Task: estimate the ML-HSE result for Rb4Mg2ICl7 (Pnma).
Answer: double refraction 0.015

Task: estimate the ML-HSE result for NdB3O6 (C2/c).
Answer: double refraction 0.082

Task: estimate the ML-HSE result for Ca4Bi6S13 (Amm2).
Answer: double refraction 0.462

Task: estimate the ML-r2SCAN+U and HSE06 result for Ba2MnO3 (C2/c).
Answer: double refraction 0.033

Q: What does ML-r²SCAN give for InGa7P8 (Cm)?
A: The double refraction is 0.013.

Q: What does ML-HSE give for LaYSiS5 (Pmc21)?
A: The double refraction is 0.044.

Q: What does ML-HSE06, of the electrons alone, at long wavelengths give for HfTi3O8 (C222)?
A: The double refraction is 0.071.

Q: What does ML-HSE give for Tm2ZnGa2Te7 (I-42d)?
A: The double refraction is 0.068.